Surrogate-model predictions

According to ML-predicted r2SCAN, the +1 state of mobile interstitial In in tetragonal ZrO2 has a migration barrier of 1.4 eV. According to surrogate HSE06, the Sr_Hf-Be_i pair in monoclinic HfO2 [P21/c] (remark: shallow levels aren't counted) has a position of the +2/0 level above the VBM of 0.72 eV. At the estimated HSE06 level, the 1NN complex of Ti on the Si sublattice with Be at an interstitial site in 4H-SiC shows a pair binding energy at total charge -1 of 0.97 eV.